1. I4_1/amd TbAsO4(100)/P-3m1 Nd2O2S(0001), lattice match 2: ML-r2SCAN+rVV10 shortest distance across 2.18 Å
2. Pnma ScAlO3(100) on P63mc BeO(0001)A: ML-r2SCAN+rVV10 shortest distance across 1.59 Å